Approximate values from a learned model for materials that may not exist:

At the ML-r2SCAN, quasi-harmonic to first order level, MgCoC (P42/mmc) shows a r²SCAN orientation-averaged coefficient of linear thermal expansion at 300 K of 7.7 10⁻⁶/K.
At the ML-r2SCAN, quasi-harmonic to first order level, La4CoGe2 (No. 36) shows a r²SCAN orientation-averaged coefficient of linear thermal expansion at 300 K of 11.3 10⁻⁶/K.
According to ML-r2SCAN meta-GGA, Nd6SiPbO12 (F222) has a direction-averaged coefficient of linear thermal expansion (CLTE) at 300 K of 8.6 10⁻⁶/K.
At the ML-r2SCAN, quasi-harmonic to first order level, Cr18O21N4 (No. 155) shows a r²SCAN orientation-averaged coefficient of linear thermal expansion at 300 K of 5.1 10⁻⁶/K.
According to ML-r2SCAN meta-GGA, Mn3N (No. 182) has a direction-averaged coefficient of linear thermal expansion (CLTE) at 300 K of 12.6 10⁻⁶/K.
According to ML-r2SCAN meta-GGA, Ag2ZnSiS4 (I-4) has a direction-averaged coefficient of linear thermal expansion (CLTE) at 300 K of 7.6 10⁻⁶/K.
At the ML-r2SCAN, quasi-harmonic to first order level, LaPd2Y (No. 62) shows a r²SCAN orientation-averaged coefficient of linear thermal expansion at 300 K of 11.9 10⁻⁶/K.
At the ML-r2SCAN meta-GGA level, Ru7TeO16 (Immm) shows a direction-averaged coefficient of linear thermal expansion (CLTE) at 300 K of 5.2 10⁻⁶/K.
At the ML-r2SCAN meta-GGA level, Sr6Hf9Mn3IrS3N (No. 143) shows a direction-averaged coefficient of linear thermal expansion (CLTE) at 300 K of 10.2 10⁻⁶/K.
At the ML-r2SCAN meta-GGA level, GaF3 (No. 63) shows a direction-averaged coefficient of linear thermal expansion (CLTE) at 300 K of 16.0 10⁻⁶/K.
At the ML-r2SCAN, quasi-harmonic to first order level, Bi5Se6 (No. 12) shows a r²SCAN orientation-averaged coefficient of linear thermal expansion at 300 K of 20.0 10⁻⁶/K.
According to ML-r2SCAN meta-GGA, Si3TeRu2O6 (No. 121) has a direction-averaged coefficient of linear thermal expansion (CLTE) at 300 K of 3.9 10⁻⁶/K.
According to ML-r2SCAN meta-GGA, Ti2MnC (No. 194) has a direction-averaged coefficient of linear thermal expansion (CLTE) at 300 K of 7.7 10⁻⁶/K.
At the ML-r2SCAN meta-GGA level, Sr5V2GeO12 (No. 63) shows a direction-averaged coefficient of linear thermal expansion (CLTE) at 300 K of 13.2 10⁻⁶/K.
At the ML-r2SCAN, quasi-harmonic to first order level, K4Co2Pt3O12 (Pbcn) shows a r²SCAN orientation-averaged coefficient of linear thermal expansion at 300 K of 10.7 10⁻⁶/K.
According to ML-r2SCAN, quasi-harmonic to first order, Ti3O (No. 155) has a r²SCAN orientation-averaged coefficient of linear thermal expansion at 300 K of 7.2 10⁻⁶/K.
At the ML-r2SCAN, quasi-harmonic to first order level, SrCaMn4As2P2 (No. 19) shows a r²SCAN orientation-averaged coefficient of linear thermal expansion at 300 K of 13.7 10⁻⁶/K.
At the ML-r2SCAN meta-GGA level, CuPt3O4 (Cmmm) shows a direction-averaged coefficient of linear thermal expansion (CLTE) at 300 K of 4.6 10⁻⁶/K.
At the ML-r2SCAN, quasi-harmonic to first order level, AuLuO2 (No. 166) shows a r²SCAN orientation-averaged coefficient of linear thermal expansion at 300 K of 3.0 10⁻⁶/K.
According to ML-r2SCAN meta-GGA, HfSi (No. 62) has a direction-averaged coefficient of linear thermal expansion (CLTE) at 300 K of 7.3 10⁻⁶/K.
At the ML-r2SCAN, quasi-harmonic to first order level, Zr6VZn5 (Cmmm) shows a r²SCAN orientation-averaged coefficient of linear thermal expansion at 300 K of 9.8 10⁻⁶/K.
According to ML-r2SCAN meta-GGA, HfZr2C3 (C2/m) has a direction-averaged coefficient of linear thermal expansion (CLTE) at 300 K of 5.8 10⁻⁶/K.
According to ML-r2SCAN meta-GGA, HfTa2B2 (No. 127) has a direction-averaged coefficient of linear thermal expansion (CLTE) at 300 K of 5.5 10⁻⁶/K.
At the ML-r2SCAN, quasi-harmonic to first order level, Sr4Nd5Sb6 (P63cm) shows a r²SCAN orientation-averaged coefficient of linear thermal expansion at 300 K of 12.5 10⁻⁶/K.